# Predictions of a model fitted to DFT for known or invented materials (not calculations)

Calculations on Ag₄S₈SeTe₃V (C2/m, monoclinic) with ML-r2SCAN+rVV10 yield an unscreened Drude plasma frequency ħω_p of 1.56 eV.
Calculations on AuGd₄PdPt₂ (P4/mmm, tetragonal) with ML-r2SCAN meta-GGA yield an unscreened Drude plasma frequency ħω_p of 5.17 eV.
With ML-r2SCAN meta-GGA, we obtain for Cu₁₂GeScSn₃ (Pm3̄n, cubic) an unscreened Drude plasma frequency ħω_p of 4.16 eV.
With ML-r2SCAN+rVV10, we obtain for Sc5GeBi4 (I4/m) an unscreened Drude plasma frequency ħω_p of 3.06 eV.
Calculations on Ga₄PdRh₃ (P4/mmm, tetragonal) with ML-r2SCAN meta-GGA yield an unscreened Drude plasma frequency ħω_p of 5.11 eV.
Calculations on Au4Pt (Pbam) with ML-r2SCAN meta-GGA yield an unscreened Drude plasma frequency ħω_p of 6.93 eV.
Calculations on AlGa₄Sn₈Sr₁₂Zn₃ (P6₃/mmc, hexagonal) with ML-r2SCAN meta-GGA yield an unscreened Drude plasma frequency ħω_p of 1.60 eV.
Calculations on In₃La₂Ru₂ (P1̄, triclinic) with ML-r2SCAN meta-GGA yield an unscreened Drude plasma frequency ħω_p of 2.74 eV.
Calculations on As₂Sn₅ (R3̄m, rhombohedral) with ML-r2SCAN meta-GGA yield an unscreened Drude plasma frequency ħω_p of 6.22 eV.
With ML-r2SCAN meta-GGA, we obtain for AsCo₃Zr₄ (Pmmm, orthorhombic) an unscreened Drude plasma frequency ħω_p of 2.97 eV.
Calculations on AlCu₃Zn₂ (P3̄m1, trigonal) with ML-r2SCAN meta-GGA yield an unscreened Drude plasma frequency ħω_p of 8.77 eV.
With ML-r2SCAN meta-GGA, we obtain for Al₄Ni₃Sc₂ (Cmce, orthorhombic) an unscreened Drude plasma frequency ħω_p of 3.42 eV.